Machine-learning estimates, not calculations

Calculations on an Al_Hf-Li_Zr pair in ordered Hf0.5Zr0.5O2 in Pc, No. 7 (ordered alloy structure) with ML-estimated HSE (remark: shallow levels aren't counted) yield an acceptor ionization energy (0/1-) of 1.33 eV. With ML-HSE, we obtain for an In_Ga-Ti_Ga pair in zinc-blende gallium phosphide in F-43m, No. 216 (remark: shallow levels aren't counted) a (0/1-) charge transition level below the CBM of 0.31 eV. Calculations on a Mn_i-Ni_i pair in hexagonal gallium nitride with estimated HSE yield an E_bind (neutral pair from neutral constituents, energy released on pairing) of 0.53 eV. Calculations on an Al_Si-Cr_Si pair in 4H-silicon carbide with ML-predicted HSE yield an E_bind ((Al_Si-Cr_Si)′′ formed from Al_Si′ + Cr_Si′, energy released on pairing) of -0.42 eV.